Machine-learning estimates, not calculations

TiO2, As(i) in charge state +3, anatase | ML-estimated HSE06 | migration enthalpy 1.47 eV
BN, Cr on interstitial sites carrying total charge +3, hexagonal | estimated r2SCAN | migration enthalpy 0.92 eV
GaP (space group F-43m), migration of interstitial palladium, zinc-blende, charge 0 | surrogate r2SCAN | rate-limiting migration barrier 0.4 eV
zinc-blende ZnSe, +1 state of interstitial Pt atoms | ML-estimated r2SCAN | rate-limiting migration barrier 0.36 eV
3C-SiC, interstitial S atoms in charge state +1 | ML-r2SCAN | migration enthalpy 1.86 eV
tetragonal ZrO2, interstitially diffusing Cl with charge +3 | ML-HSE06 | diffusion barrier 1.74 eV
ZnO, interstitial N atoms with charge -1, wurtzite | surrogate HSE06 | migration barrier 1.76 eV
zinc-blende BAs, H(i), q = -1 | ML-r2SCAN | migration barrier 1.08 eV
Ga2O3 (space group C2/m), -3 state of La_Ga bound to a nearest-neighbour Ga vacancy, β-phase | ML-r2SCAN | kinetic barrier to long-range diffusion 2.49 eV
garnet Y3Al5O12, Be_int, q = +2 | ML-predicted HSE06 | activation energy for migration 0.87 eV
MgO, -2 state of Nb on the Mg site paired with a Mg vacancy, rock-salt | ML-estimated r2SCAN | energy barrier for diffusion (excluding formation) 2.66 eV
zircon, ZrSiO4, interstitial Zn atom [0] | surrogate r2SCAN | long-range migration barrier 0.33 eV
LiTaO3, Ar on interstitial sites, q = 0, rhombohedral | ML-estimated r2SCAN | long-range migration barrier 0.94 eV
BeO, +3 state of vacancy-mediated F_O (V_O partner), wurtzite | ML-r2SCAN | migration energy 1.91 eV
GeO2, Mo on interstitial sites in the +2 charge state, rutile | ML-predicted r2SCAN | migration barrier 1.81 eV
SnO2 (space group P42/mnm), Y_Sn + V_Sn complex in the -5 charge state, rutile | estimated r2SCAN | migration barrier 2.74 eV